Learned estimates of DFT results for materials that may not exist (not calculations).

crystal  space group  case  functional  remark  result
RaNb<sub>2</sub>O<sub>6</sub>  Pbam  Li interstitial defect (Li<sub>i</sub>)  ML-DD-RSH-CAM  further charges may be stable  transition level above valence band (+1/0) 4.72 eV
CsNa3Sn4Bi12  P-3m1  -  ML-r2SCAN+rVV10  -  energy of formation -0.13 eV/atom
amorphous Si<sub>0.7</sub>B<sub>0.3</sub>O<sub>1.85</sub>/1L MoS<sub>2</sub>  -  -  ML-r2SCAN with hybrid band edges  a learned potential made the glass; this method failed a lab check  electron barrier 3.46 eV
monoclinic Pt$_2$RuCoLa$_8$  P2/m, no. 10  -  ML-DFT (r2SCAN)  -  estimated band gap 0.00 eV
MgBi<sub>3</sub>S<sub>3</sub>BrCl<sub>4</sub>(011) slab  P-1  -  ML-DFT (r2SCAN)  -  surface energy 0.17 J/m2
hexagonal Hg<sub>2</sub>NBr(0001) slab  -  -  ML-r2SCAN+rVV10  -  surface energy 0.31 J/m2
VMnSbO<sub>6</sub>  P4<sub>2</sub>nm  -  ML-hybrid DFT (HSE06)  -  estimated band gap 1.71 eV
In<sub>0.25</sub>Al<sub>0.0625</sub>Ga<sub>0.6875</sub>Sb–In<sub>0.625</sub>Al<sub>0.375</sub>As<sub>0.5</sub>Sb<sub>0.5</sub> heterointerface on GaSb(001)  -  -  ML-HSE06 with spin–orbit coupling  this method failed a lab check  electron barrier from the first layer into the second -0.15 eV
Sr<sub>8</sub>Sm<sub>2</sub>Zr<sub>6</sub>SeO<sub>22</sub>  Imma  -  ML-DFT (r2SCAN)  -  mean lattice thermal conductivity with one isotope of each element at 300 K by the Boltzmann equation in r2SCAN 1.89 W/(m K)
ZnPd2  C2/c  -  ML-DFT (r2SCAN)  -  plasma frequency 5.26 eV
Ru<sub>3</sub>TaGa<sub>2</sub>(101) slab  Cm  -  ML-DFT (r2SCAN)  -  work function 4.69 eV
MoAs(101) slab  Pnma  -  ML-DFT (r2SCAN)  -  work function 4.68 eV
InAs0.9375Sb0.0625/InP0.5Sb0.5 on InAs(001)  -  -  ML-HSE06 with spin–orbit coupling  this method failed a lab check  hole barrier from the first layer into the second -0.22 eV
TiN/amorphous HfO<sub>2</sub>  -  -  ML-DFT (r2SCAN)  a learned potential made the glass; this method failed a lab check  effective work function 3.62 eV
PrRhS<sub>3</sub>  Cmcm  -  ML-DFT (r2SCAN)  -  electronic permittivity by r2SCAN 12.5
ZnW/amorphous HfO<sub>2</sub>  -  -  ML-DFT (r2SCAN)  a learned potential made the glass  unrelaxed work of separation 1.23 J/m²